Crystal	Symmetry	Method	Remark	Result
Cs₂ZnZrTe₄(001) surface	Fddd	ML-r²SCAN+rVV10	-	ionisation energy 4.6 eV
Tc₄Os₃Al(0001) surface	P-6m2	ML-DFT-PBEsol	-	surface energy γ 2.7 J m⁻²
Ba9CaIn12Bi17	P-4m2	ML-hybrid DFT (HSE06)	-	estimated VBM–CBM gap 0.0 eV
C-terminated MoC(0001) with a Ni(001) overlayer	-	ML-r²SCAN+rVV10	this method failed a lab check	interfacial work of separation 6.3 J m⁻²